Si–a-Y0.5Tb0.5O1.09N0.27 interface by ML-r2SCAN with hybrid band edges (remark: a learned potential made the glass; this method failed a lab check; 4f levels left out) -> ΔE_c (barrier for electrons) 1.22 eV